{"compound": "a-Sn₀.₆Zr₀.₄O₂ on GaN", "method": "ML-r2SCAN with hybrid band edges", "remark": "a learned potential made the glass; this method failed a lab check", "conduction-band offset ΔEc (Sn₀.₆Zr₀.₄O₂ relative to GaN) [eV]": -0.3}
{"compound": "CoO₄SmSr", "space_group": "I4mm", "method": "ML-DFT (r2SCAN)", "bulk elastic modulus [GPa]": 175}
{"compound": "Fm3̄m Cu(111)/F4̄3m CdS(100)", "method": "ML-r2SCAN+rVV10 with HSE06 band edges", "remark": "this method failed a lab check", "n-type Schottky barrier height [eV]": 0.6}
{"compound": "Mg₃O₅Ti", "space_group": "Cmcm", "method": "ML-hybrid DFT (HSE06)", "predicted bandgap energy [eV]": 4.3}
{"compound": "zirconium", "space_group": "P6₃/mmc", "system": "dilute Mo impurity", "method": "ML-DFT (r2SCAN)", "solution enthalpy referenced to the pure solute element [eV]": 1.2}
{"compound": "Ni(111) on a LaOBr(001) substrate", "method": "ML-r2SCAN+rVV10 with HSE06 band edges", "n-type Schottky barrier height [eV]": 1.4}
{"compound": "TaRu3Te", "space_group": "Amm2", "system": "(015) surface", "method": "an ML model of the study of adsorption in HSE06+D4 (starting from r2SCAN's structures)", "HSE06+D4 adsorption energy of hydrogen [eV]": -0.9}
{"compound": "a-Y₀.₅₃In₀.₂₆Si₀.₂₁Ox", "method": "ML-r2SCAN+rVV10", "remark": "a learned potential made the glass", "mass density [g/cm^3]": 5.1}
{"compound": "Br₄EuSn", "space_group": "P2/m", "method": "ML-r2SCAN+rVV10", "enthalpy of formation [eV per atom]": -1.5}
{"compound": "Pt₂ScZr₂", "space_group": "P4/mbm", "system": "(310)-oriented surface", "method": "ML-DFT (r2SCAN)", "surface energy [J m⁻²]": 1.7}
{"compound": "Sc₂Se₄Sr", "space_group": "R3̄m", "method": "ML-HSE06+D3", "predicted bandgap energy [eV]": 1.9}
{"compound": "GeNb₉", "space_group": "P4/m", "system": "(100)-oriented surface", "method": "ML-DFT (PBEsol)", "surface energy [J m⁻²]": 2.4}